Estimated by a model fitted to DFT

ML-HSE06 predicts that the Se_O-Hf_i pair in polar orthorhombic HfO2 has a binding energy (positive if they attract) (Se_O(0) + Hf_i(-1) → Se_O–Hf_i(-1)) of 0.69 eV.